SiGe(001) covered by NbAu2 was studied in ML-r2SCAN, where its interface energy equals 0.96 J/m².

Pt(001) on CaZrO3(001) (orthorhombic perovskite structure) was studied in ML-r2SCAN+rVV10 with HSE06 band edges, where its electron barrier equals 2.63 eV.

Within ML-HSE06 + SOC, MgS/Hg0.125Zn0.875S0.25Se0.75 on GaAs(110) (remark: this method failed a lab check) is found to have an electron barrier from the first layer into the second of -0.95 eV.

Cu2SnAs2(100) surface (space group C2/m, #12) was studied in ML-r2SCAN, where its adsorption energy of H2O by r2SCAN equals -0.28 eV.

Within ML-r2SCAN, quasi-harmonic to first order, CoRbF3 (space group P63/mmc, #194) is found to have a mean linear thermal expansion at 300 K by r2SCAN of 24.1 10⁻⁶/K.

Within ML-r2SCAN, Mn3O(11-20) surface (space group R32, #155) is found to have a surface energy of 1.29 J/m2.

SiGe(110) covered by Au2Bi was studied in ML-r2SCAN with HSE06 band edges (remark: this method failed a lab check), where its electron barrier equals 0.86 eV.

Within ML-r2SCAN+rVV10 with HSE06 band edges, Ag(111) [Fm-3m] on top of KYS2(0001) [R-3m] (remark: this method failed a lab check) is found to have an electron barrier of 2.97 eV.

Sb on Ge's site in K2GeSe3 (space group P-1) was studied in ML-r2SCAN+rVV10 with HSE06 band edges (remark: further charges may be stable), where its transition level above valence band (+1/0) equals 1.17 eV.

Within ML-r2SCAN, a neutral zinc-site vacancy in Zn3Co4W (space group P4/mmm, #123) (Zn-rich) is found to have a formation energy of 1.77 eV.

The P_Ge + Ge_P antisite pair in Ca5Ba4Ge2P6 (space group P-43n, #218) (charge: 0) was studied in ML-r2SCAN+rVV10, where its energy to exchange two nearby atoms equals 0.49 eV.

Within ML-DD-RSH-CAM, S vacancy in SrSc2TiS6 (space group C2/m) (remark: further charges may be stable) is found to have a transition level above valence band (+1/0) of 2.24 eV.

amorphous 70.1ZnO–16.9In2O3–13Ga2O3 (mol%) was studied in ML-r2SCAN+rVV10 (remark: a learned potential made the glass), where its density equals 5.89 g/cm³.

Within ML-r2SCAN, Ca solute in Pd at 800 K is found to have a free energy of segregation to grain boundaries of -0.51 eV.

amorphous 89.5TiO2–10.5Bi2O3 (mol%) was studied in ML-r2SCAN+rVV10 (remark: a learned potential made the glass), where its density equals 5.11 g/cm³.

Within ML-r2SCAN, crystalline MoV/a-HfO2, with 7 interfacial O atoms per nm² (remark: a learned potential made the glass; this method failed a lab check) is found to have an effective work function of 4.35 eV.

Within ML-r2SCAN+rVV10 with HSE06 band edges, a film of BaMg2As2(0001) [P-3m1] on Sc2O2S(0001) [P63/mmc] is found to have a valence offset (film less substrate) of 1.75 eV.

Sn4K(112) surface (space group I4/mmm, #139) was studied in ML-r2SCAN, where its surface energy equals 0.33 J/m2.

Within ML-r2SCAN, NiGeAl (space group F-43m, #216) is found to have a plasma frequency of 7.43 eV.

La3Pt12Cr (space group P4/mmm, #123) was studied in ML-r2SCAN, where its formation energy equals -0.78 eV/atom.

the Zn0.125Cd0.4375Mg0.4375S/InxAl1−xAs (x = 0.6875) heterojunction, (001) orientation, at the in-plane lattice constant of GaAs was studied in ML-HSE06 + SOC (remark: this method failed a lab check), where its electron barrier from the first layer into the second equals -0.10 eV.

O vacancy in SrHfO3 (space group Pnma) was studied in ML-r2SCAN with HSE06 band edges (remark: further charges may be stable), where its transition level above valence band (+1/0) equals 4.50 eV.

Within ML-r2SCAN, Rb3SrC(P2O7)2 (space group P21) is found to have a bulk modulus of 30.2 GPa.

the TiSi(110) (FeB structure)/Cu(001) interface was studied in ML-r2SCAN+rVV10 (remark: this method failed a lab check), where its work of separation equals 2.92 J/m².